Estimates, from a fitted model

Columns: ML-estimated band gap E_g [eV]; ML-estimated fusion temperature [K]; ML-estimated enthalpy of formation [eV/atom]; ML-estimated Debye temperature [K]; ML-estimated static dielectric constant ε_s
Rb₁₀Zr₃Ni₂Br₆F₂₀: 3.9 1100 -3.0 231 6.6
Cs3SmHo2Hf2S10: 2.4 1800 -2.1 225 16.4
In₂B(VO₄)₃: 2.9 1300 -2.3 395 8.7
Cs₂Mn₆S₇: 2.5 1400 -1.2 216 9.1
Pb₀.₂₁Ba₀.₇₉O: 3.1 1700 -2.5 247 46.7
Rb₃AsTa₂Te₁₁: 0.8 890 -0.54 133 14.7
RbPdBr₃: 1.8 720 -1.1 133 7.3
Mn₀.₃₃Ni₀.₆₇TiO₃: 2.1 1700 -2.6 569 21.9
Bi₂Te₀.₇₅Se₂.₂₅: 0.26 940 -0.26 176 99
CsTi₀.₂W₁.₈O₆: 3.3 1300 -2.3 290 25.3
Cu₁.₆Ag₀.₄GeSe₃: 0.9 930 -0.28 228 14.6
Li₂W₂Se₇: 1.2 920 -0.61 170 12.0
LiYS₂: 3.6 1800 -2.1 353 14.7
SiHgSb₂: 0.31 720 0.03 202 20.1
InAgS₂O₆: 3.8 820 -1.3 257 9.0
Tl₁₂As₄Se₁₃: 1.3 580 -0.32 104 25.6
Bi₂AuS₄Cl: 1.2 910 -0.35 171 38.6
K₆Mg₉Al₂Ge₆S₂₇: 3.4 1200 -1.3 287 8.3
Pb₀.₂₂Sn₀.₇₈S: 1.1 1000 -0.50 211 47.7
Cs₂LiYCl₄.₂Br₁.₈: 6.8 990 -2.4 186 8.0
AuF₂Hg₂KO₃: 2.4 880 -1.0 178 10.2
AgAs₀.₁V₀.₉O₃: 2.2 910 -1.7 271 11.9
C₃SrMnN₃: 2.8 980 -0.31 304 7.4
InSI₀.₉Cl₀.₁: 2.5 940 -0.70 151 11.3
ZnBiPO: 0.75 1000 -0.76 205 24.5
Cd₂N₂Sr: 1.0 1400 -0.28 351 21.8
S₀.₉₆Mn₀.₀₄O₂: 3.2 340 -1.2 219 4.75
EuZnSbO: 0.65 1500 -1.7 220 18.1
RbBa2Nb3O10: 3.3 1700 -3.0 383 53
GaSbO₃: 3.5 1200 -1.8 313 10.8
S₀.₉₉Te₀.₀₁: 2.6 370 -0.01 183 6.1
K10Sn4Hg7S20: 2.6 960 -0.9 175 11.0